| compound | space group | system | theory | remark | result |
|---|---|---|---|---|---|
| TiNb₂WO₁₀ | P2₁/m | - | ML-r2SCAN meta-GGA | - | clamped-ion dielectric permittivity ε(∞) 5.17 |
| CaMn₂F₆ | P3̄1m | fluorine-on-calcium antisite defect | ML-r2SCAN with HSE06 band edges | further charges may be stable | E(0/-) - E_VBM 1.60 eV |
| (101̄7)-oriented Al₂Sc₂N surface | R3̄m | - | an ML model of the study of adsorption in HSE06 (starting from r2SCAN's structures) | - | F adsorption energy (HSE06) -2.42 eV |
| Sr (0001) [P6₃/mmc] deposited on CdF₂ (110) [Fm3̄m] | - | - | ML-r2SCAN+rVV10 | this method failed a lab check | separation work 2.91 J/m^2 |
| CaZr3C2N2 | R-3m | - | ML-r2SCAN meta-GGA | - | predicted energy gap 0.00 eV |
| CuPtF₆ | P1̄ | - | ML-r2SCAN meta-GGA | without LO-TO splitting | highest-frequency Γ mode without LO–TO splitting 608 cm⁻¹ |
| LiPb₂Cl₅ | C2/c | - | ML-r2SCAN meta-GGA | - | clamped-ion dielectric permittivity ε(∞) 4.25 |
| amorphous Ta70P30 oxide | - | - | ML-r2SCAN with HSE06's shift | a learned potential made the glass; this method failed a lab check | predicted Tauc band gap 4.73 eV |
| glassy Si₀.₆₂P₀.₂₄Al₀.₁₄O₂.₀₅ | - | - | ML-r2SCAN meta-GGA | a learned potential made the glass | static relative permittivity 4.12 |
| glassy Sc₀.₅Hf₀.₃Zr₀.₂O₁.₇₅ | - | - | ML-r2SCAN meta-GGA | a learned potential made the glass | static relative permittivity 21.1 |
| SrNiSi₃ | I4mm | - | ML-r2SCAN meta-GGA | without LO-TO splitting | highest-frequency Γ mode without LO–TO splitting 347 cm⁻¹ |
| (110)-oriented NaAgS₃ surface | Cmc2₁ | - | ML-r2SCAN+rVV10 | - | ionization energy 4.57 eV |
| Y8Zn4Ir6Au3 | P3m1 | - | ML-r2SCAN meta-GGA | - | formation enthalpy -0.78 eV atom⁻¹ |
| C₁₈H₁₂N₂NiO₄ | C2/m | - | ML-r2SCAN+rVV10 | - | electron band mass 5.0 m0 |
| glassy Al₀.₆B₀.₂₄W₀.₁₆O₁.₇₄ | - | - | ML-r2SCAN with HSE06's shift | a learned potential made the glass; this method failed a lab check | predicted Tauc band gap 4.45 eV |
| P63/mmc BaNiO3(10-10) on Fm-3m KCl(100) | - | - | ML-r2SCAN+rVV10 with HSE06 band edges | - | valence band step from KCl to BaNiO₃ 0.90 eV |
| GeCu₂S₄ in bilayer form | - | - | ML-r2SCAN+rVV10 | this method failed a lab check | interfacial work of separation 0.329 J/m^2 |
| Fe(110) on SrSnO3(001) (orthorhombic perovskite structure) | - | - | ML-r2SCAN+rVV10 | this method failed a lab check | ideal work of separation (W_sep) 2.56 J/m^2 |
| CdS/AlAs₁₋ₓPₓ (x = 0.125) heterojunction grown on In₀.₆₂₅Al₀.₃₇₅As(001) | - | - | ML-HSE06 + spin-orbit coupling | this method failed a lab check | valence band step from AlAs₀.₈₇₅P₀.₁₂₅ to CdS -1.09 eV |
| InₓGa₁₋ₓSb (x = 0.4375)/InₓAl₁₋ₓSb (x = 0.375) heterojunction grown on GaSb(001) | - | - | ML-HSE06 + spin-orbit coupling | this method failed a lab check | conduction band step from In₀.₄₃₇₅Ga₀.₅₆₂₅Sb to In₀.₃₇₅Al₀.₆₂₅Sb 0.57 eV |
| Cmc21 Bi2GeO5(100) on Pnma SrSnO3(010), fit 2 | - | - | ML-r2SCAN+rVV10 with HSE06 band edges | - | valence band step from SrSnO₃ to Bi₂GeO₅ 0.22 eV |
| Ge₂Se₅ | I4/m | for T = 300 K | ML-r2SCAN+rVV10 | - | isotopically pure lattice thermal conductivity 1.86 W m-1 K-1 |
| glassy As₂₈P₇Sb₈Te₅₇ | - | - | ML-r2SCAN+rVV10 | a learned potential made the glass | modulus of elasticity in tension 20.3 GPa |
| Na₂S (111) [Fm3̄m]/Ba₄Ta₂O₉ (0001) [P6₃/m] interface | - | - | ML-r2SCAN+rVV10 with HSE06 band edges | - | valence band step from Ba₄Ta₂O₉ to Na₂S 1.17 eV |
| Sc5ZnSb | P4/mmm | - | ML-r2SCAN meta-GGA | - | bulk modulus 68 GPa |
| P63/mmc Mg(10-10) on Cmc21 Sr2Nb2O7(010) | - | - | ML-r2SCAN+rVV10 with HSE06 band edges | this method failed a lab check | n-type SBH -0.05 eV |
| SnS | P2₁/c | substitutional gallium impurity at the tin site | ML-r2SCAN+rVV10 with HSE06 band edges | further charges may be stable | E(0/-) - E_VBM 0.36 eV |
| K₄Ge₃Si₂₀ | Pm3̄n | - | ML-r2SCAN meta-GGA | - | modulus of elasticity in shear 54 GPa |
| MnSb₂O₄ | C2/m | - | ML-r2SCAN meta-GGA | - | modulus of elasticity in shear 16.6 GPa |
| SrGeTe2 | C2/c | - | ML-r2SCAN+rVV10 | without LO-TO splitting | highest-frequency Γ mode without LO–TO splitting 154 cm⁻¹ |
| LaFe8Bi7O24 | R3m | - | ML-HSE06 hybrid DFT | - | clamped-ion dielectric permittivity ε(∞) 5.97 |
| amorphous La74Ni17Sc8Ti1 oxide | - | - | ML-r2SCAN+rVV10 | a learned potential made the glass | modulus of elasticity in tension 82 GPa |